{"formula": "P-4m2 Ga2AsP(100) [zincblende (110)] on Fd-3m Si(111)", "xc": "ML-r2SCAN+rVV10", "remark": "this method failed a lab check", "work of separation [J/m²]": 2.1}
{"formula": "Ti5Al2C3(0001) on V3As(100) (Pm-3n)", "xc": "ML-r2SCAN+rVV10", "remark": "this method failed a lab check", "work of separation [J/m²]": 4.0}
{"formula": "palladium diantimonide (110) on calcium(111), lattice match 4", "xc": "ML-r2SCAN+rVV10", "remark": "this method failed a lab check", "work of separation [J/m²]": 2.3}
{"formula": "I4/mmm In(101) on F-43m SiC(110)", "xc": "ML-r2SCAN+rVV10", "remark": "this method failed a lab check", "work of separation [J/m²]": 1.8}
{"formula": "barium telluride (100) on molybdenum trioxide (100)", "xc": "ML-r2SCAN+rVV10", "remark": "this method failed a lab check", "work of separation [J/m²]": 0.5}
{"formula": "P63/mmc Ti(10-10) on I41/a SrAu2O4(112)", "xc": "ML-r2SCAN+rVV10", "remark": "this method failed a lab check", "work of separation [J/m²]": 7.0}
{"formula": "CdZnTe2(100) [zincblende (110)] on triclinic HZO(001) [baddeleyite (001)]", "xc": "ML-r2SCAN+rVV10", "remark": "this method failed a lab check", "work of separation [J/m²]": 0.5}
{"formula": "chromium monoboride (010) on MgAu(100)", "xc": "ML-r2SCAN+rVV10", "remark": "this method failed a lab check", "work of separation [J/m²]": 3.1}
{"formula": "NbPd3(101) on YPt3(110)", "xc": "ML-r2SCAN+rVV10", "remark": "this method failed a lab check", "work of separation [J/m²]": 5.1}
{"formula": "indium phosphide (110) on ScNiBi(110)", "xc": "ML-r2SCAN+rVV10", "remark": "this method failed a lab check", "work of separation [J/m²]": 1.9}
{"formula": "potassium sulfide (110) on selenium dioxide (100)", "xc": "ML-r2SCAN+rVV10", "remark": "this method failed a lab check", "work of separation [J/m²]": 0.6}
{"formula": "cesium hexachlorostannate (110) on tin selenide (100) (Pnma)", "xc": "ML-r2SCAN+rVV10", "remark": "this method failed a lab check", "work of separation [J/m²]": 0.2}